| Crystal | Functional | Remark | φ_Bn [eV] |
|---|---|---|---|
| NiZn contact to Si(100), with interfacial Pd | ML-r2SCAN with HSE06 band edges | this method failed a lab check | 0.56 |